Approximate values: calculated results with some random noise added.

Checked the approximate r2SCAN+rVV10 work of separation for cubic FeSi(100) covered by TiO$_2$(100) [P4$_2$/mnm] and got 1.86 J/m².
For a system consisting of As substituting for Ge or Si at the Si$_{0.5}$Ge$_{0.5}$/Si(111) heterointerface (incorporated dose: 0.65x10^14 at/cm2) (remark: the alloy is an ordered stand-in), the approximate r²SCAN interfacial segregation energy relative to bulk Si$_{0.5}$Ge$_{0.5}$ is 0.00 eV.
The barrier height for electrons going from WSe$_2$ to In$_2$Se$_3$-tet for monolayer In2Se3-tet stacked on monolayer WSe$_2$, according to approximate r2SCAN+rVV10 with HSE06 band edges, is about -0.5 eV.
For reference, the approximate r2SCAN with HSE06 band edges barrier height Φ$_{Bn}$ for Li on AlGaN2(0001) (remark: this method failed its lab check) is 1.30 eV.
The vacancy formation energy (E$_{vf}$) obtained with approximate r²SCAN for $\mathrm{V_{Ru}}$-mediated $\mathrm{Mn_{Ru}}$ diffusion in hcp ruthenium is about 3.11 eV.
Approximate r2SCAN+rVV10 predicts the unrelaxed work of adhesion for the Sb(0001)–1L SnS$_2$ interface to be about 0.03 J/m².
The value we adopt for the approximate HSE metastable (3-/4-) CTL above the VBM of C on Si's site next to interstitial O in β-Si3N4 (P63/m) (remark: C_Si–O_i(-4) can rearrange into a lower defect; some electrons of C_Si–O_i(-4) may be the host's own; C_Si–O_i(-4) may not be converged; C_Si–O_i can rearrange into a lower defect) is about 5.04 eV.
When In incorporated on the Hf sublattice adjacent to Sc incorporated on the Hf sublattice in monoclinic hafnium oxide (P2$_1$/c, monoclinic) is treated with approximate r²SCAN, the lowest energy found relative to the nearest-neighbour configuration for defects 4.54 Å apart in charge state -2 is -0.1 eV.
In approximate r²SCAN, the migration energy in the (0 0 1) plane associated with diffusion of interstitial Fe in hexagonal lanthanum oxide (charge state +1, unpaired electrons: 3) is about 0.9 eV.
Density functional theory with approximate HSE puts the E$_b$ (energy released on pairing) for neutral defects for B on Si's site next to In on Si's site in diamond cubic Si (Fd-3m) at about 0.64 eV.
The approximate r2SCAN+rVV10 with HSE06 band edges value of the barrier height for electrons going from Y$_2$SiO$_5$ to CsCl for Pm-3m CsCl(100) on C2/c Y2SiO5(10-1) is about -0.55 eV.
The ΔE (substituting for Si in bulk Si$_{0.75}$Ge$_{0.25}$, relative to the main interface site) obtained with approximate HSE for Mg substituting for Ge or Si at the Si$_{0.75}$Ge$_{0.25}$/Si(001) heterointerface (incorporated dose: 1.69x10^14 at/cm2) (remark: the alloy is an ordered stand-in) is 0.0 eV.
We consider the B-for-Si substitution at plane 3, site 1 (4-fold coordinated by Si) in a-Ti$_{0.50}$Si$_{0.50}$-on-Si contact sample 26, for which the approximate r2SCAN (VASP, relaxed) segregation energy with respect to a bulk site is about -1.01 eV.
Approximate r²SCAN | vacancy-mediated vanadium diffusion on the Co sublattice in hcp cobalt | E$_m$ (3D) | 0.87 eV
In the case of Nb3In on 6H-SiC(0001) (remark: this method failed its lab check), the barrier height Φ$_{Bp}$ from approximate r2SCAN with HSE06 band edges is about 2.3 eV.
The predicted barrier height for electrons going from WS$_2$ to Tb$_2$O$_3$ for an a-Tb$_2$O$_3$/1L WS$_2$ gate stack (remark: a learned potential made the glass; this method failed its lab check; 4f levels left out), using approximate r2SCAN with hybrid band edges, is about 2.8 eV.
In approximate LDA (VASP, on a learned potential's structure, grain ang: 12, mesh ang: 21), the segregation energy per point defect associated with a Σ17(223) grain boundary in Ir with H in hole 2 and C in hole 3 and N for its roomy atom and P for its tight atom is -1.23 eV.
